Estimates, from a fitted model

Columns: ML-estimated hardness [HV]; ML-estimated formation enthalpy [eV per atom]; ML-estimated compression modulus [GPa]; ML-estimated Debye θ [K]; ML-estimated average atomic volume [Å³/atom]
N2 Ru1 is 2993, 0.26, 339, 709, 8.64
Si0.4C0.6 is 3482, -0.25, 242, 1175, 9.65
Ag1 O1 Tb1 is 483, -2.01, 104, 279, 16.92
MgSi0.9Ge0.1N2Ca0.02O0.03 is 1558, -1.37, 175, 837, 10.91
TiCo2HgMo2 is 646, -0.13, 195, 333, 14.79
Co4Si4C4O13 is 763, -1.81, 76, 489, 12.85
Ag2 Pd1 is 182, -0.08, 132, 256, 16.11
C2 Ti1 is 2552, -0.37, 214, 858, 9.55
Co2 Mo1 Ta4 is 1068, -0.18, 235, 309, 15.49
Al4 Sc1 (P63/mmc) is 294, -0.36, 84, 486, 17.71
H5 Na3 Te1 is 98, -0.34, 16.5, 266, 16.14
Mn0.89Fe0.11HfO3 (R-3) is 758, -3.07, 168, 433, 12.12
Be1 Ce1 Sc1 is 221, -0.09, 46.9, 249, 22.6
Cr1 Fe2 is 672, 0.04, 187, 507, 11.64
SiAu5 is 247, 0.00, 141, 149, 16.54
TiNi5 (F-43m) is 459, -0.29, 199, 445, 11.62